Machine-learning estimates, not calculations

* cubic NbO(110)/tetragonal Sn(100) interface: ML-predicted r2SCAN+rVV10 work of separation 1.4 J/m²
* P4/mmm FePt(001) on C2/m AlNbO4(001): ML-predicted r2SCAN+rVV10 (remark: this method failed a lab check: work of separation) work of separation 2 J/m²
* rhombohedral Ni3S2(10-11)/tetragonal ThOTe(001) interface: ML-predicted r2SCAN+rVV10 (remark: this method failed a lab check: work of separation) work of separation 0.9 J/m²
* Al3Sc(111) bonded to Al-terminated 312 MAX-structured Ti3AlC2(0001): ML-predicted r2SCAN+rVV10 (remark: this method has passed no lab check, and failed one on pairs that react) work of separation 2.4 J/m²
* I4/mmm Y2BiO2(001) on Pm-3m RuAl(110): ML-predicted r2SCAN+rVV10 work of separation 2.8 J/m²
* tetragonal ZrAl3(101)/NiAs-type RhTe(10-10) interface: ML-predicted r2SCAN+rVV10 work of separation 2.3 J/m²
* cubic FeRh(100)/tetragonal Bi2O2Se(101) interface: ML-predicted r2SCAN+rVV10 (remark: this method failed a lab check: work of separation) work of separation 2.1 J/m²
* orthorhombic Ti9Se2(010)/tetragonal Ta4N5(001) interface: ML-predicted r2SCAN+rVV10 work of separation 2.5 J/m²